Approximate values: calculated results with some random noise added.

Modelling a Σ13(320) grain boundary in Mo with vacancies at both the loose site and the tight site with approximate r2SCAN (Ansatz, on a learned potential's structure, mesh ang: 32, relaxed ang: 6.5), one finds that the segregation energy per defect is -1.99 eV.
The value we adopt for the approximate r2SCAN segregation energy per defect of a Σ17(410) grain boundary in Cu with vacancies at both the loose site and the tight site is about -0.31 eV.
Modelling a Σ3(111) grain boundary in molybdenum with carbon segregated to interstitial site 3, in a 2-fold cell with approximate r2SCAN (Ansatz, on a learned potential's structure, mesh ang: 32), one finds that the segregation energy per defect is -1.2 eV.
The table lists the approximate r2SCAN (Ansatz, on a learned potential's structure, mesh ang: 32) segregation energy per defect for the B-doped W Σ19(116) grain boundary (dopants in interstitial positions 1 and 2) as -2.73 eV.
The approximate r2SCAN prediction for the segregation energy per defect of a Σ11(332) grain boundary in W with O in hole 3 is -3.11 eV.
Q: What is the approximate r2SCAN segregation energy per defect for the Ru(20-23) GB with O_i at sites 1 and 3 and O_Ru at the large-volume site? A: -1.37 eV.
For the Ru (20-21) GB with S_i (site 1) + O_Ru (loose site), we find the approximate r2SCAN segregation energy per defect to be about -1.8 eV.
Using approximate r2SCAN (Ansatz, relaxing), we find that the segregation energy per defect for a (10-12) grain boundary in Ru with its tight atom taken out, in a 3-fold cell is about -1.24 eV.
The approximate r2SCAN (Ansatz, relaxing) value of the segregation energy per defect for the Cu Σ5(210) grain boundary co-doped with one C atom in void 1 and one S atom in place of Cu at the roomy site is about -0.6 eV.
Density functional theory with approximate r2SCAN puts the segregation energy per defect for a Σ17(410) grain boundary in Cu with C in hole 1 and C in hole 2 and C in hole 3 and C for its roomy atom at -0.79 eV.
With exchange and correlation described by approximate LDA (VASP, on a learned potential's structure, relaxed ang: 4), the segregation energy per defect for a Σ5(210) molybdenum grain boundary with the atoms at its most open and most crowded sites removed is -2.85 eV.
Based on approximate HSE06 (VASP, on a learned potential's structure, coarse mesh), the segregation energy per defect for the Cu Σ17(530) GB with interstitial O at site 1 is estimated at about -1.13 eV.
In this work, the segregation energy per defect for a Σ7 (123) boundary in rhodium with fluorine occupying interstitial position 1 at the approximate r2SCAN level is about -1.3 eV.
